Estimates for ideal, clean interfaces

R-3m LiPb(10-11) on F-43m LiZnN(100)
functional: ML-predicted r2SCAN+rVV10
remark: this method failed a lab check: work of separation
interfacial work of separation: 1.5 J/m^2

orthorhombic Pd₃Te₂(110) covered by cubic VH₂(111)
functional: ML-predicted r2SCAN+rVV10
interfacial work of separation: 1.7 J/m^2

N-ended Ta₂N(112̄1) covered by NiAl(110)
functional: ML-predicted r2SCAN+rVV10
remark: this method has passed no lab check, and failed one on pairs that react
interfacial work of separation: 2.5 J/m^2

orthorhombic TiGe₂(010) covered by antifluorite Rh₂P(111)
functional: ML-predicted r2SCAN+rVV10
interfacial work of separation: 2.4 J/m^2

hexagonal BeO(101̄0) covered by cubic HoTl(111)
functional: ML-predicted r2SCAN+rVV10
remark: this method failed a lab check: work of separation
interfacial work of separation: 1.4 J/m^2

Fd-3m TiW(111) [bcc (111)] on P42/mnm CoGa3(111)
functional: ML-predicted r2SCAN+rVV10
interfacial work of separation: 4.1 J/m^2

hexagonal BaAgSb(101̄2) covered by cubic C(111)
functional: ML-predicted r2SCAN+rVV10
interfacial work of separation: 0.7 J/m^2

cubic MgAl₂O₄(100) covered by α-NdB₃O₆(101̄)
functional: ML-predicted r2SCAN+rVV10
interfacial work of separation: 1.6 J/m^2

cubic TiC(100) covered by C15 NdMg₂(111)
functional: ML-predicted r2SCAN+rVV10
interfacial work of separation: 2.2 J/m^2

trigonal MgCl₂(0001) covered by L12 NbIr₃(111)
functional: ML-predicted r2SCAN+rVV10
remark: this method failed a lab check: work of separation
interfacial work of separation: 0.4 J/m^2

cubic HoTe(100) covered by D03 LaMg₃(100)
functional: ML-predicted r2SCAN+rVV10
interfacial work of separation: 1.2 J/m^2

Pm-3m FeNi3(111) on F-43m AlSb(111)A
functional: ML-predicted r2SCAN+rVV10
remark: this method failed a lab check: work of separation
interfacial work of separation: 2.4 J/m^2